Machine-learning estimates, not calculations

| crystal | functional | remark | W_sep [J/m²] |
|---|---|---|---|
| P-3m1 MgI2(0001)/P42/nmc ZrO2(001) interface | ML-r2SCAN+rVV10 | - | 0.28 |
| R-3c Ni3C(11-23) on P6/mmm YB2(10-11) | ML-r2SCAN+rVV10 | - | 3.65 |
| Na(110) bonded to Li2SiO3(100) (lithium metasilicate type) | ML-r2SCAN+rVV10 | this method failed a lab check: a work of adhesion's change between two substrates | 0.35 |
| P-3m1 SiTe2(01-11)/Pnma PtGe(001) interface | ML-r2SCAN+rVV10 | - | 1.14 |
| Fm-3m TbTe(100)/P-3m1 Sm2O2S(01-11) interface | ML-r2SCAN+rVV10 | this method failed a lab check: work of separation | 0.68 |
| Fm-3m PbS(111)/R-3m Bi2Te2Se(0001) interface | ML-r2SCAN+rVV10 | - | 0.32 |
| P6/mmm ScB2(0001)/Fm-3m YH2(111) interface | ML-r2SCAN+rVV10 | - | 3.42 |
| Pm-3m Fe4N(110)/F-43m GaP(110) interface | ML-r2SCAN+rVV10 | this method failed a lab check: work of separation | 2.64 |
| AgMg(110) bonded to Ti-terminated CaTiO3(010) (orthorhombic perovskite type) | ML-r2SCAN+rVV10 | this method failed a lab check: a work of adhesion's change between two substrates | 1.24 |
| Pmmn CuTe(001)/Pbam Y4C5(100) interface | ML-r2SCAN+rVV10 | - | 1.13 |
| P-3m1 MgAl2C2(0001)/F-43m BeS(111)B interface | ML-r2SCAN+rVV10 | - | 1.67 |
| Pmn21 WTe2(001)/R3m InSe(0001) interface | ML-r2SCAN+rVV10 | this method failed a lab check: work of separation | 0.25 |
| AgMg(110) bonded to VB(101) (CrB type) | ML-r2SCAN+rVV10 | this method has passed no lab check, and failed one on pairs that react | 2.46 |
| Fm-3m Pb(111)/P63/mmc Ti2AlN(10-10) interface | ML-r2SCAN+rVV10 | - | 1.4 |
| Cmcm NiB(010)/P42/m PdS(001) interface | ML-r2SCAN+rVV10 | this method failed a lab check: work of separation | 1.88 |
| Im-3m Ta(111) on R-3c LaCuO3(01-12) | ML-r2SCAN+rVV10 | - | 7.71 |
| P-3c1 Mg4Nb2O9(0001)/Pnma GdAlO3(110) interface | ML-r2SCAN+rVV10 | - | 2.09 |
| Pm-3m LaZn(110)/Pnma Cr3C2(001) interface | ML-r2SCAN+rVV10 | - | 3.25 |
| Pm-3n Nb3Te(110)/F-43m CdS(110) interface | ML-r2SCAN+rVV10 | this method failed a lab check: work of separation | 2.42 |
| P6/mmm YCo5(10-10) on R-3c Ga2O3(01-12) | ML-r2SCAN+rVV10 | this method failed a lab check: work of separation | 2.38 |
| P42/mnm Bi2MgO6(110)/P4mm BaTiO3(110) interface | ML-r2SCAN+rVV10 | - | 1.71 |
| V(110) bonded to Ga2O3(010) (β-gallia structure) | ML-r2SCAN+rVV10 | this method failed a lab check: a work of adhesion's change between two substrates | 3.91 |
| I4/mcm Co2B(101) on Pm-3n V3Si(111) | ML-r2SCAN+rVV10 | - | 4.8 |
| Fm-3m Au(100)/Fd-3m LaMg2(100) interface | ML-r2SCAN+rVV10 | - | 3.06 |
| Fm-3m Ir(110) on Fm-3m LaN(100) | ML-r2SCAN+rVV10 | this method failed a lab check: work of separation | 2.84 |
| P63/mmc Ti2GaN(0001) on P-3m1 Pr2O3(0001) | ML-r2SCAN+rVV10 | this method failed a lab check: work of separation | 2.14 |
| Pm-3m AuZn(100) on P63/mmc PtSb(10-10) | ML-r2SCAN+rVV10 | - | 1.69 |
| I4/mmm Pt2Si(100)/Pm-3m ThRh3(111) interface | ML-r2SCAN+rVV10 | - | 3.49 |
| Pm-3m Sc3InN(110)/P63/mmc WS2(0001) interface | ML-r2SCAN+rVV10 | this method failed a lab check: work of separation | 1.22 |
| Fm-3m TiC(100) on R-3m AgScO2(01-12) | ML-r2SCAN+rVV10 | this method failed a lab check: work of separation | 0.85 |
| Pm-3m SrHg(110) on F-43m BAs(110) | ML-r2SCAN+rVV10 | this method failed a lab check: work of separation | 1.35 |
| P213 PdGa(100) on P63mc Ru7B3(10-10) | ML-r2SCAN+rVV10 | - | 3.58 |